Estimates, from a fitted model

ML-estimated energy gap [eV]
Na3AsSe4 | 2.06
SrHgGeS4 | 3.01
RbSmSnS4 | 2.54
BiCsPbSe3 | 0.70
KInTe3O8 (P-1) | 3.94
SrCdGeSe4 | 2.45
TlIn3Se5 | 1.74
Rb2Sn10Sb3S6Br19 | 2.34
Si0.06P1.94Pd | 0.72
Ti7.49Rb1.54Cu0.51O16 | 2.50
NaInO0.3S1.7 | 2.86
In0.86Sn0.14Te | 0.60
Tl2SnBr6 | 2.80
In1.94Tl0.06O3 | 3.21
As4Rh2S13 | 1.42
BaSr2RuS5 (Immm) | 0.87
Cs2La2Ru1.8Os1.2O10 | 0.35
PdH5C5Rh2IBr (P21/c) | 2.14
Ce3N4 | 1.47
Hg0.96Cd0.04S | 1.42
LiYSe2 | 2.86
Na2Sb0.41Y0.59O3 | 4.33
F0.1H1.9 | 12.81
Co0.74Ni0.26TiO3 | 2.19